Predictions of a model fitted to DFT for possibly hypothetical materials (not simulated directly):

Formula, Functional, Remark, Φ_Bn [eV]
Im-3m W(110) on P63mc GaN(0001)A, ML-r²SCAN+rVV10 with HSE06 band edges, this method failed a lab check, 1.26
Hf₂Si(101) (I4/mcm) on CdSe(110) (F4̄3m), ML-r²SCAN+rVV10 with HSE06 band edges, this method failed a lab check, -0.20
Zr₉S₂(110) (I4₁/amd) on Cu₂O(110) (Pn3̄m), ML-r²SCAN+rVV10 with HSE06 band edges, this method failed a lab check, 0.61
Bi₃Se₄(0001) (R3̄m) on PbSe(100) (Fm3̄m), ML-r²SCAN+rVV10 with HSE06 band edges, this method failed a lab check, 0.27
Ni₂Si(101) (Pnma) on La₂O₃(0001) (P3̄m1), ML-r²SCAN+rVV10 with HSE06 band edges, this method failed a lab check, 2.11
Fm-3m ScSe(100) on Pm-3m CsPbF3(100), ML-r²SCAN+rVV10 with HSE06 band edges, this method failed a lab check, 0.24
Nb₃Si₂(100) (P4/mbm) on RbO(011) (Immm), ML-r²SCAN+rVV10 with HSE06 band edges, this method failed a lab check, 1.70
"As(0001) (R3̄m) on K₃As(0001) (P6₃/mmc), fit 2", ML-r²SCAN+rVV10 with HSE06 band edges, this method failed a lab check, 0.34
AuZn(100) (Pm3̄m) on MgSe₂(100) (Pa3̄), ML-r²SCAN+rVV10 with HSE06 band edges, this method failed a lab check, 1.58
Fm-3m Au(100) on P4/nmm Bi2OS2(001), ML-r²SCAN+rVV10 with HSE06 band edges, this method failed a lab check, -0.25
La(0001) (P6₃/mmc) on Mg₂Sn(111) (Fm3̄m), ML-r²SCAN+rVV10 with HSE06 band edges, this method failed a lab check, -0.09
As(0001) (R3̄m) on MgAl₂C₂(0001) (P3̄m1), ML-r²SCAN+rVV10 with HSE06 band edges, this method failed a lab check, 2.24
FeAl₆(001) (Cmcm) on Ag₂O₃(110) (Fdd2), ML-r²SCAN+rVV10 with HSE06 band edges, this method failed a lab check, 0.17
Nb(110) (Im3̄m) on BaMg₂Sb₂(0001) (P3̄m1), ML-r²SCAN+rVV10 with HSE06 band edges, this method failed a lab check, 0.16
Fm-3m Co(110) on Fdd2 Ag2O3(010), ML-r²SCAN+rVV10 with HSE06 band edges, this method failed a lab check, 0.27
"NiSb(101̄1) (P6₃/mmc) on SrO(100) (Fm3̄m), fit 2", ML-r²SCAN+rVV10 with HSE06 band edges, this method failed a lab check, 1.98
TiRu(110) (Pm3̄m) on RbLaS₂(0001) (R3̄m), ML-r²SCAN+rVV10 with HSE06 band edges, this method failed a lab check, 3.01
Mo₂N(001) (I4₁/amd) on Sr₂ZnN₂(001) (I4/mmm), ML-r²SCAN+rVV10 with HSE06 band edges, this method failed a lab check, 0.42
"NbRh₃(100) (Pm3̄m) on HgI₂(001) (P4₂/nmc), fit 2", ML-r²SCAN+rVV10 with HSE06 band edges, this method failed a lab check, 0.24
MgB₂(101̄0) (P6/mmm) on SrSe(100) (Fm3̄m), ML-r²SCAN+rVV10 with HSE06 band edges, this method failed a lab check, 0.96
LaTe(100) (Fm3̄m) on BaMg₂Bi₂(0001) (P3̄m1), ML-r²SCAN+rVV10 with HSE06 band edges, this method failed a lab check, 0.14
NbN(101̄0) (P6̄m2) on BaAgP(0001) (P6₃/mmc), ML-r²SCAN+rVV10 with HSE06 band edges, this method failed a lab check, 1.04
Ni₂Si(001) (Pnma) on Li₃Sb(111) (Fm3̄m), ML-r²SCAN+rVV10 with HSE06 band edges, this method failed a lab check, 0.74
YSi₂(101̄0) (P6/mmm) on Mg₂V₂O₇(001) (P1̄), ML-r²SCAN+rVV10 with HSE06 band edges, this method failed a lab check, 0.42